Estimates for ideal, clean interfaces

Al3Sc (111) bonded to Nb2O5 (100) was studied in ML-predicted r2SCAN+rVV10 (remark: this method failed a lab check: a work of adhesion's change between two substrates), where its ideal work of separation (W_sep) equals 1.51 J/m².
Ce(001) on B-ended ScB2(0001) (aluminium diboride structure) was studied in ML-predicted r2SCAN+rVV10 (remark: this method has passed no lab check, and failed one on pairs that react), where its ideal work of separation (W_sep) equals 5.12 J/m².
Within ML-predicted r2SCAN+rVV10, a tetragonal TiGa3 (101)/α-Al (100) stack is found to have a separation work of 2.29 J/m².
a rhombohedral MgCO3 (10-14)/wurtzite CuI (11-20) stack was studied in ML-predicted r2SCAN+rVV10, where its separation work equals 0.2 J/m².
Within ML-predicted r2SCAN+rVV10, Fd-3m HfMo2(111) on P63/mmc Zn(0001) is found to have a separation work of 3.48 J/m².
a monoclinic Co2Al9 (101)/MAX-phase Ti2GaN (0001) stack was studied in ML-predicted r2SCAN+rVV10, where its separation work equals 4.31 J/m².
Within ML-predicted r2SCAN+rVV10, a trigonal PtSe2 (0001)/cubic RbBr (100) stack (remark: this method failed a lab check: work of separation) is found to have a separation work of 0.25 J/m².
a cubic Mg2Ge (110)/tetragonal CaHCl (001) stack was studied in ML-predicted r2SCAN+rVV10, where its separation work equals 0.23 J/m².
Within ML-predicted r2SCAN+rVV10, Ce (001) bonded to Ni2Si (210) (remark: this method has passed no lab check, and failed one on pairs that react) is found to have an ideal work of separation (W_sep) of 3.23 J/m².
a rhombohedral Bi (0001)/trigonal Nd2O2Se (0001) stack was studied in ML-predicted r2SCAN+rVV10 (remark: this method failed a lab check: work of separation), where its separation work equals 0.4 J/m².
Within ML-predicted r2SCAN+rVV10, an orthorhombic YGe (010)/rock-salt InTe (110) stack is found to have a separation work of 1.47 J/m².
Pm-3n Cr3Si(110) on P-4m2 Si3Ge(112) [diamond structure (110)] was studied in ML-predicted r2SCAN+rVV10 (remark: this method failed a lab check: work of separation), where its separation work equals 4.6 J/m².